Estimates, from a fitted model

For each compound: ML-estimated isotropic shear modulus [gigapascals]; ML-estimated modulus of elasticity [GPa]; ML-estimated thermal conductivity κ [W/(m K)]
TiW2 = 101, 265, 54
GaNTm2 = 72, 178, 20.7
Cs2Al0.8Ga0.2Sb2 = 7.6, 19.4, 0.67
Au2K4Pt3Sb2 = 15.3, 41.7, 4.71
Tm2SeO6 = 60, 156, 3.49
SnF1.5Br0.5 = 8.5, 21.2, 0.96
In1.2Ga0.8Te3 = 13.9, 36.3, 0.90